{"compound": "Ga12PtAl3", "space_group": "Pmmm", "method": "ML-r2SCAN meta-GGA", "predicted band gap [eV]": 0.00}
{"compound": "crystalline VW on amorphous Al2O3 with 4.5 O/nm² between them", "method": "ML-r2SCAN meta-GGA", "remark": "a learned potential made the glass", "unrelaxed work of adhesion [J/m2]": 2.16}
{"compound": "NaDyS2", "space_group": "R-3m", "system": "Dy on Na's site", "method": "ML-r²SCAN+rVV10 with HSE06 band edges", "remark": "further charges may be stable; 4f levels left out", "ε(+1/0) − Ev [eV]": 3.15}
{"compound": "Ca2MoO6Ta", "space_group": "P21/c", "method": "ML-r²SCAN+U", "enthalpy of formation [eV/atom]": -3.08}
{"compound": "AmTeO5", "space_group": "P1", "system": "Zr on Te's site, in the growth that favours it most", "method": "ML-r²SCAN with HSE06 band edges", "remark": "further charges may be stable", "formation energy (EF = Eg/2) [eV]": 2.12}
{"compound": "face-centered cubic Al (111) grown on bixbyite Gd2O3 (110)", "method": "ML-r²SCAN+rVV10", "remark": "this method failed a lab check", "work of separation W_sep [J/m2]": 1.23}
{"compound": "Ca2Mg7NiTe9", "space_group": "R3m", "method": "ML-r²SCAN and r²SCAN+rVV10", "high-frequency dielectric constant": 6.76}
{"compound": "SiO2/HfO2 (amorphous, oxide dipole layer with B/Ra = 50/50)", "method": "ML-r2SCAN meta-GGA", "remark": "a learned potential made the glass; this method failed a lab check; the HfO2 is largely crystalline", "threshold voltage shift ΔVth [V]": -0.931}
{"compound": "CaCd2HgS4", "space_group": "I-42m", "method": "ML-GW (G0W0@HSE06)", "predicted band gap [eV]": 2.90}
{"compound": "Au4Cu2Zn", "space_group": "I4/mmm", "system": "neutral V(Zn), Zn-rich", "method": "ML-r2SCAN meta-GGA", "formation enthalpy [eV]": 0.93}
{"compound": "Nb5Si3/In2AsP (001)", "method": "ML-r2SCAN meta-GGA", "interfacial energy per unit area (γ_int) [J/m2]": 0.68}
{"compound": "GeSe2", "space_group": "Ibam", "system": "Cl on Se's site", "method": "ML-HSE06 hybrid DFT", "remark": "further charges may be stable", "ε(0/-1) − Ev [eV]": 1.36}
{"compound": "Mn2PdPt2Ru2V", "space_group": "P4mm", "method": "ML-r2SCAN meta-GGA", "predicted band gap [eV]": 0.00}
{"compound": "MgNi4O6", "space_group": "Cmcm", "system": "(001)-oriented surface", "method": "ML-r2SCAN meta-GGA", "surface energy [J/m2]": 1.36}
{"compound": "amorphous Si96Al4 oxynitride with 6% N", "method": "ML-HSE06 hybrid DFT", "remark": "a learned potential made the glass", "predicted electronic gap counting tail states [eV]": 5.53}
{"compound": "amorphous Ge23S69Sb8", "method": "ML-HSE06 hybrid DFT", "remark": "a learned potential made the glass", "predicted bandgap without tail states [eV]": 2.98}
{"compound": "LaCuSe2", "space_group": "P3m1", "system": "interstitial La", "method": "ML-r²SCAN with HSE06 band edges", "remark": "further charges may be stable", "ε(+1/0) − Ev [eV]": 1.85}
{"compound": "Li2N", "space_group": "P-31m", "method": "ML-r2SCAN meta-GGA", "remark": "without LO-TO splitting", "highest-frequency Γ mode without LO–TO splitting [1/cm]": 1179}
{"compound": "Ir9YZr2", "space_group": "P4/mmm", "method": "ML-r2SCAN meta-GGA", "predicted band gap [eV]": 0.00}
{"compound": "Ta3B4 on CdSe(0001)", "method": "ML-r²SCAN with HSE06 band edges", "remark": "this method failed a lab check", "n-type barrier height [eV]": -0.42}
{"compound": "B2FeGaO8Zn2", "space_group": "P1", "method": "ML-r2SCAN meta-GGA", "r2SCAN-calculated ε_inf": 3.99}
{"compound": "O3SiSr", "space_group": "P212121", "system": "(001)-oriented surface", "method": "ML-r2SCAN meta-GGA", "surface energy [J/m2]": 0.74}
{"compound": "MgZn4Te5", "space_group": "I-4", "system": "(100) surface", "method": "ML-r²SCAN+rVV10", "ionisation energy [eV]": 5.56}
{"compound": "Sc4ZnTe3", "space_group": "I4/mmm", "method": "ML-r2SCAN meta-GGA", "predicted band gap [eV]": 0.00}
{"compound": "AuCu3Ga4Te8", "space_group": "P1", "method": "ML-HSE06 hybrid DFT", "predicted band gap [eV]": 1.09}
{"compound": "Sr2SnSbS5", "space_group": "Cmc21", "method": "ML-r²SCAN+rVV10", "Drude plasma energy ħΩ_p [eV]": 2.31}
{"compound": "SeY", "space_group": "Fm-3m", "system": "neutral V(Se), Se-rich", "method": "ML-r2SCAN meta-GGA", "formation enthalpy [eV]": 4.16}
{"compound": "Fm-3m Al(100) on Aea2 Si2CN4(100)", "method": "ML-r²SCAN+rVV10", "remark": "this method failed a lab check", "work of separation W_sep [J/m2]": 1.15}
{"compound": "HfH2/AlGaN2 (10-10)", "method": "ML-r²SCAN with HSE06 band edges", "remark": "this method failed a lab check", "n-type barrier height [eV]": 1.39}
{"compound": "Al4Be5Ga6N20Sn5", "space_group": "C2/c", "method": "ML-r2SCAN meta-GGA", "bulk modulus B [GPa]": 186}
{"compound": "Co4La6Si2Sn3", "space_group": "I-4m2", "method": "ML-r2SCAN meta-GGA", "enthalpy of formation [eV/atom]": -0.55}
{"compound": "AgH7NO2Pb3", "space_group": "Pnc2", "method": "ML-r²SCAN+rVV10", "modulus of rigidity [GPa]": 10.1}